Estimated by a model fitted to DFT

monoclinic HfO2, As_O-Lu_Hf complex
functional: ML-estimated HSE06
remark: shallow levels aren't counted
+1/0 charge-state transition energy above the VBM: 2.45 eV

w-AlN, complex of Sb substituting for Al and Zn on the Al site
functional: ML-predicted HSE06
remark: shallow levels aren't counted
transition level above valence band (+1/-1): 4.09 eV

4H-SiC [P63mc], Be_Si-Fe_Si complex
functional: ML-estimated HSE06
remark: shallow levels aren't counted
energy of the +1/0 transition above the valence band top: 0.14 eV

rutile GeO2, S on the O sublattice paired with As at a site normally held by Ge at nearest-neighbour distance
functional: surrogate HSE06
remark: shallow levels aren't counted
E(+1/-1) − E_VBM: 3.44 eV

α-quartz SiO2, Ca on Si's site next to interstitial C
functional: ML-predicted HSE06
remark: shallow levels aren't counted
thermodynamic charge transition level (0/-1) from the valence band: 3.44 eV

bulk 2H-WSe2, complex of a B atom occupying a W site and an extra, interstitial Co atom
functional: ML-HSE06
remark: shallow levels aren't counted
position of the -1/-2 level above the VBM: 0.73 eV

monoclinic ZrO2, single Na atom replacing Zr in the first coordination shell of the Re-on-Zr substitution
functional: ML-HSE06
remark: shallow levels aren't counted
thermodynamic 0/-1 level above the valence band: 2.81 eV

HfZrO4 [Pc], complex of copper on the hafnium site and a tungsten atom occupying a hafnium site, an ordered alloy
functional: surrogate HSE06
remark: shallow levels aren't counted
-3/-4 thermodynamic level (from VBM): 5.1 eV

germanium, C_i-Li_i complex
functional: estimated HSE06
remark: shallow levels aren't counted
ε(+1/0) referenced to the valence band edge: 0.37 eV

bulk hexagonal BN, Si occupying one B site paired with one F atom in place of a host N atom at nearest-neighbour distance
functional: ML-estimated HSE06
remark: shallow levels aren't counted
transition level for +1/0 relative to the VBM: 3.93 eV

wurtzite BeO, B on Be's site next to Sb on Be's site
functional: estimated HSE06
remark: shallow levels aren't counted
(+4/+2) level measured from the valence band maximum: 2.4 eV

β-Ga2O3 [C2/m], nearest-neighbor pair of an extra, interstitial Cu atom and a Be atom occupying a Ga site
functional: ML-estimated HSE06
remark: shallow levels aren't counted
(+1/0) level measured from the valence band maximum: 2.54 eV